Surrogate-model predictions

cubic ZrC(100) on tetragonal MoO2(100) was studied in ML-estimated r2SCAN+rVV10, where its interfacial work of separation equals 1.22 J m⁻².
hexagonal Sc5Ge3(10-10) on tetragonal TaMoN(001) was studied in ML-estimated r2SCAN+rVV10, where its interfacial work of separation equals 2.15 J m⁻².
monoclinic XeF4(10-2) on monoclinic Ga2O3(100) was studied in ML-estimated r2SCAN+rVV10, where its interfacial work of separation equals 0.23 J m⁻².
Pnma NdBO3(101) on Fd-3m C(100) was studied in ML-estimated r2SCAN+rVV10, where its interfacial work of separation equals 0.92 J m⁻².
Within ML-estimated r2SCAN+rVV10, hexagonal Pt2Si3(10-10) on trigonal CaMg2Sb2(0001) (remark: this method failed a lab check: work of separation) is found to have an interfacial work of separation of 0.99 J m⁻².
orthorhombic Pd3S(111) on tetragonal Mn2Au(001) was studied in ML-estimated r2SCAN+rVV10, where its interfacial work of separation equals 3.25 J m⁻².
Within ML-estimated r2SCAN+rVV10, Pm-3m ThRh3(110) on Pm-3m TlBr(110) (remark: this method failed a lab check: work of separation) is found to have an interfacial work of separation of 1.83 J m⁻².
tetragonal TaNi2(001) on rhombohedral MoS2(0001) was studied in ML-estimated r2SCAN+rVV10 (remark: this method failed a lab check: work of separation), where its interfacial work of separation equals 1.6 J m⁻².
R3m InGaZnO4(11-20) on Pnma GeS(100) was studied in ML-estimated r2SCAN+rVV10, where its interfacial work of separation equals 0.72 J m⁻².
cubic CdTe(110) on cubic ZnSe(110) was studied in ML-estimated r2SCAN+rVV10, where its interfacial work of separation equals 0.19 J m⁻².
orthorhombic ScSi(010) on orthorhombic BaCl2(001) was studied in ML-estimated r2SCAN+rVV10 (remark: this method failed a lab check: work of separation), where its interfacial work of separation equals 0.66 J m⁻².
orthorhombic RuGa2(001) on cubic Ge(111) was studied in ML-estimated r2SCAN+rVV10, where its interfacial work of separation equals 2.15 J m⁻².
Within ML-estimated r2SCAN+rVV10, cubic TmMg(100) on orthorhombic ZnSb(001) (remark: this method failed a lab check: work of separation) is found to have an interfacial work of separation of 2.25 J m⁻².
Within ML-estimated r2SCAN+rVV10, trigonal PdTe2(0001) on TiSi2(001) (Cmcm) is found to have an interfacial work of separation of 1.16 J m⁻².
cubic ZrRh3(111) on cubic Ag(100) was studied in ML-estimated r2SCAN+rVV10, where its interfacial work of separation equals 2.93 J m⁻².
Within ML-estimated r2SCAN+rVV10, cubic Nb3Al2C(100) on monoclinic InNbO4(010) (remark: this method failed a lab check: work of separation) is found to have an interfacial work of separation of 2.46 J m⁻².